Surrogate-model predictions

estimated r2SCAN+rVV10 predicts that Fd-3m YIr2(111) on P6/mmm ScB2(0001) has a work of separation of 5.7 J/m².
estimated r2SCAN+rVV10 predicts that P4/mmm SrNb4O6 (001) grown on P63/mmc C (0001) has a work of separation of 0.9 J/m².
estimated r2SCAN+rVV10 predicts that P63/mmc Tm (0001) grown on Pa-3 PdSb2 (110) has a work of separation of 3.1 J/m².
estimated r2SCAN+rVV10 gives Cr (110)/Y2SiO5 (−111) (X2 oxyorthosilicate structure) (remark: this method failed a lab check: a work of adhesion's change between two substrates) a work of separation of 1.6 J/m².